Machine-learning estimates, not calculations

{"formula": "diamond cubic silicon", "case": "Na_{i}–Si_{i} complex", "xc": "surrogate HSE", "remark": "shallow levels aren't counted", "(0/1+) thermodynamic transition level above the valence band edge [eV]": 0.64}
{"formula": "zinc-blende silicon carbide", "case": "Te_{Si}–Zn_{Si} complex", "xc": "surrogate HSE", "remark": "shallow levels aren't counted", "(0/1+) thermodynamic transition level below the conduction band edge [eV]": 1.88}
{"formula": "C", "sg": "Fd-3m", "case": "Hf on C's site next to interstitial N", "xc": "ML-HSE", "E_b (E_F = E_v + E_g/2, > 0 is attractive) [eV]": 1.27}
{"formula": "monoclinic ZrO2", "sg": "P21/c", "case": "interstitial C next to interstitial O", "xc": "ML-HSE", "E_b (neutral defects, > 0 is attractive) [eV]": 2.63}
{"formula": "beta-Ga2O3", "sg": "C2/m", "case": "Cl on O's site next to interstitial Cu", "xc": "ML-predicted HSE", "E_b ((Cl_{O}-Cu_{i})^{3+} from Cl_{O}^{1+} + Cu_{i}^{2+}, > 0 is attractive) [eV]": -0.68}
{"formula": "corundum (alumina)", "case": "Cr_{i}–H_{i} complex", "xc": "ML-estimated HSE", "remark": "shallow levels aren't counted", "(1+/2+) thermodynamic transition level below the conduction band edge [eV]": 4.17}
{"formula": "monoclinic hafnium oxide", "case": "Cu_{i}–O_{i} complex", "xc": "surrogate HSE", "E_b (neutral defects, > 0 is attractive) [eV]": 3.91}
{"formula": "ordered Hf0.5Zr0.5O2", "sg": "Pc, No. 7", "case": "La_{Zr}–Sc_{Zr} complex, ordered alloy", "xc": "estimated HSE", "E_b ((La_{Zr}-Sc_{Zr})^{1+} from La_{Zr}^{1+} + Sc_{Zr}^{0}, > 0 is attractive) [eV]": 1.1}
{"formula": "wurtzite zinc oxide", "sg": "P63mc, No. 186", "case": "Ga_{Zn}–Sn_{Zn} complex", "xc": "ML-predicted HSE", "E_b ((Ga_{Zn}-Sn_{Zn})^{2+} from Ga_{Zn}^{1+} + Sn_{Zn}^{1+}, > 0 is attractive) [eV]": -0.49}
{"formula": "hexagonal gallium nitride", "case": "C_{Ga}–Y_{Ga} complex", "xc": "ML-HSE", "E_b ((C_{Ga}-Y_{Ga})^{1+} from C_{Ga}^{1+} + Y_{Ga}^{0}, > 0 is attractive) [eV]": 0.6}
{"formula": "cubic yttrium oxide", "sg": "Ia-3, No. 206", "case": "Sc_{Y}–Sc_{Y} complex", "xc": "ML-predicted HSE", "E_b ((Sc_{Y}-Sc_{Y})^{0} from Sc_{Y}^{0} + Sc_{Y}^{0}, > 0 is attractive) [eV]": 0.07}
{"formula": "diamond-cubic germanium", "case": "Cl_{Ge}–N_{Ge} complex", "xc": "surrogate HSE", "E_b (p-type limit, E_F = E_v, > 0 is attractive) [eV]": 2.29}
{"formula": "A-lanthanum oxide", "case": "C_{O}–Y_{La} complex", "xc": "surrogate HSE", "E_b (n-type limit, E_F = E_c, > 0 is attractive) [eV]": -0.05}
{"formula": "rutile titanium dioxide", "sg": "P42/mnm, No. 136", "case": "Ni_{i}–O_{i} complex", "xc": "ML-predicted HSE", "E_b ((Ni_{i}-O_{i})^{0} from Ni_{i}^{2+} + O_{i}^{2-}, > 0 is attractive) [eV]": 0.46}
{"formula": "2H-tungsten diselenide", "case": "Li_{W}–H_{i} complex", "xc": "surrogate HSE", "remark": "shallow levels aren't counted", "(2-/1-) thermodynamic transition level above the valence band edge [eV]": 0.7}
{"formula": "bixbyite indium oxide", "case": "tungsten diffusing interstitially, q = +2", "xc": "ML-predicted r²SCAN", "migration barrier [eV]": 2.13}